Output of a DFT surrogate for known or invented materials:

We ran ML-r²SCAN with HSE06 band edges on the diamond (110)/TaIr interface (remark: this method failed a lab check) and found that its Schottky barrier height for electrons is 4.33 eV.
When the GaN (000-1)/TiFe2Ga interface is calculated with ML-r²SCAN with HSE06 band edges (remark: this method failed a lab check), the Schottky barrier height for electrons is 0.57 eV.
When the c-BN (001)/Mg2La interface is calculated with ML-r²SCAN with HSE06 band edges (remark: this method failed a lab check), the Schottky barrier height for electrons is 3.28 eV.
When ScGa3 on BeTe(001) is calculated with ML-r²SCAN with HSE06 band edges (remark: this method failed a lab check), the Schottky barrier height for electrons is 1.48 eV.
We ran ML-r²SCAN with HSE06 band edges on the Si (111)/BaSi6 interface (remark: this method failed a lab check) and found that its Schottky barrier height for electrons is 0.66 eV.
We ran ML-r²SCAN with HSE06 band edges on the InP (110)/VRh interface (remark: this method failed a lab check) and found that its Schottky barrier height for electrons is 0.35 eV.
When the Si (100)/ZrH interface is calculated with ML-r²SCAN with HSE06 band edges (remark: this method failed a lab check), the Schottky barrier height for electrons is 0.23 eV.
We ran ML-r²SCAN with HSE06 band edges on the InP (110)/TiFe interface (remark: this method failed a lab check) and found that its Schottky barrier height for electrons is 0.26 eV.
When the AlSb (001)/ZrGa interface is calculated with ML-r²SCAN with HSE06 band edges (remark: this method failed a lab check), the Schottky barrier height for electrons is 0.95 eV.
We ran ML-r²SCAN with HSE06 band edges on the BeTe (001)/SrSi interface (remark: this method failed a lab check) and found that its Schottky barrier height for electrons is 1.32 eV.
We ran ML-r²SCAN with HSE06 band edges on the AlGaN2 (000-1)/SrSi interface (remark: this method failed a lab check) and found that its Schottky barrier height for electrons is 2.26 eV.
When the 6H-SiC (0001)/TiSe interface is calculated with ML-r²SCAN with HSE06 band edges (remark: this method failed a lab check), the Schottky barrier height for electrons is 0.51 eV.
We ran ML-r²SCAN with HSE06 band edges on the 6H-SiC (000-1)/MoRh3 interface (remark: this method failed a lab check) and found that its Schottky barrier height for electrons is 1.05 eV.
We ran ML-r²SCAN with HSE06 band edges on the ZnO (000-1)/Ti3AlC2 interface (remark: this method failed a lab check) and found that its Schottky barrier height for electrons is -0.10 eV.
When the 6H-SiC (0001)/MgCu2 interface is calculated with ML-r²SCAN with HSE06 band edges (remark: this method failed a lab check), the Schottky barrier height for electrons is 1.31 eV.
We ran ML-r²SCAN with HSE06 band edges on the GaN (10-10)/Pt3Te4 interface (remark: this method failed a lab check) and found that its Schottky barrier height for electrons is 1.57 eV.
When the Si (110)/LaPd5 interface, with As segregation is calculated with ML-r²SCAN with HSE06 band edges (remark: this method failed a lab check), the Schottky barrier height for electrons is 0.50 eV.
When the ZnSe (001)/WIr3 interface is calculated with ML-r²SCAN with HSE06 band edges (remark: this method failed a lab check), the Schottky barrier height for electrons is 1.52 eV.
When the BAs (110)/Ti2In5 interface is calculated with ML-r²SCAN with HSE06 band edges (remark: this method failed a lab check), the Schottky barrier height for electrons is 1.45 eV.
When the Si (110)/Co2Si interface, with Ge segregation is calculated with ML-r²SCAN with HSE06 band edges (remark: this method failed a lab check), the Schottky barrier height for electrons is 0.51 eV.
When the α-Ga2O3 (11-20)/ScSi interface is calculated with ML-r²SCAN with HSE06 band edges (remark: this method failed a lab check), the Schottky barrier height for electrons is 0.22 eV.
We ran ML-r²SCAN with HSE06 band edges on CrP2 on 3C-SiC(001) (remark: this method failed a lab check) and found that its Schottky barrier height for electrons is 0.32 eV.
We ran ML-r²SCAN with HSE06 band edges on the H-terminated diamond (111)/Pd2As interface (remark: this method failed a lab check) and found that its Schottky barrier height for electrons is 4.80 eV.
When the AlGaN2 (10-10)/Nb3In interface is calculated with ML-r²SCAN with HSE06 band edges (remark: this method failed a lab check), the Schottky barrier height for electrons is 1.77 eV.